ML-r²SCAN+rVV10 gives NiIr2S3O [Fd-3m] a plasma frequency of 1.33 eV.
ML-DFT-r2SCAN gives Zn8Au [I4/mmm, No. 139] a plasma frequency of 9.13 eV.
ML-DFT-r2SCAN gives BaLa5Ga4Cu4Au [Cmmm] a plasma frequency of 2.57 eV.
ML-DFT-r2SCAN gives Ni3Pd2Si5 [P21/c] a plasma frequency of 4.13 eV.
ML-DFT-r2SCAN predicts that FeSnAuBa [R3m, No. 160] has a plasma frequency of 2.86 eV.
ML-DFT-r2SCAN gives Zn3RhY2 [Cm, No. 8] a plasma frequency of 3.67 eV.
ML-DFT-r2SCAN gives Mn3Zr2Ge2 [Pm-3m, No. 221] a plasma frequency of 2.88 eV.
ML-DFT-r2SCAN gives Sr2LaRh9 [R-3m] a plasma frequency of 3.36 eV.
ML-DFT-r2SCAN gives GaY6Si2 [Immm, No. 71] a plasma frequency of 1.38 eV.
ML-DFT-r2SCAN predicts that SrRh [Pm-3m] has a plasma frequency of 5.63 eV.
ML-DFT-r2SCAN gives Au11PtLa [C2/m, No. 12] a plasma frequency of 4.40 eV.
ML-DFT-r2SCAN predicts that Al2Cu3PdLa2 [P3m1, No. 156] has a plasma frequency of 4.18 eV.
ML-DFT-r2SCAN gives Ba8Zn4HPt7 [C2/m, No. 12] a plasma frequency of 2.17 eV.
ML-DFT-r2SCAN predicts that PtPdVN [P4/nmm, No. 129] has a plasma frequency of 4.59 eV.
ML-r²SCAN+rVV10 gives GaPr4Ge3 [Pmm2, No. 25] a plasma frequency of 3.02 eV.
ML-DFT-r2SCAN gives Zn4Pd3 [Immm, No. 71] a plasma frequency of 6.80 eV.